Machine-learned estimates follow: all values approximate what the named method would give, and none is a calculation or measurement. Some random noise has been added.

Here the complex binding energy (sum of the two neutral formation energies minus that of the neutral pair) for the nearest-neighbour pair of Cl substituting for N and the Ca-on-B substitution in cubic BN is given by ML-predicted HSE06 as 4.5 eV.
For a system consisting of a complex of substitutional C on the Zr site and interstitial Fe at nearest-neighbour separation in ZrSiO4 (remark: all defects neutral), the ML-predicted HSE06 defect-defect binding energy is 3.9 eV.
In ML-predicted HSE06, the binding energy (drop in energy from two distant neutral defects to one neutral pair) associated with one N atom adsorbed on the sheet directly beside an added Ni atom on top of the layer in monolayer WSe2 is 3.3 eV.
[ML-predicted r2SCAN] The bulk-to-interface segregation energy for an interface between ZrSi2 and Ge(110) containing a single Fe interstitial (remark: an idealized interface) is about -3.84 eV.
What does ML-predicted HSE06 give for the interstitial detachment energy (cost of moving the added interstitial far from the cluster, all species neutral) of a single Ni interstitial held at the As3V cluster in Si (Fd-3m)? about 2.7 eV.
The ML-predicted HSE06 prediction for the trap binding energy (last interstitial only, all species neutral, positive if trapped) of a monovacancy with one S substituted in its first shell in Ge (Fd-3m) after capturing Zr at an interstitial site is about 3.6 eV.
The short answer is that the ML-predicted HSE06 binding energy (cost of moving the two defects far apart, all species neutral) for the nearest-neighbour configuration of interstitial Cl and the Ga-on-La substitution in hexagonal La2O3 is 1.5 eV.
ML-predicted HSE06 puts the overall cluster binding energy (all species neutral, positive when more stable than the fully separated parts) for a monovacancy with two Sn and two Ga substituted in its first shell in silicon at 4.7 eV.
If you need the work of adhesion (energy per area to part the interface into relaxed surfaces, leaving the impurity where the energy is lower) for lithium niobate-type LiNbO3(11-20) covered first with Mg at a coverage of 1/2 ML and then with Rh(111) (remark: this method failed a lab check: a work of adhesion's change between two substrates), ML-predicted r2SCAN+rVV10 gives about 1.9 J/m2.
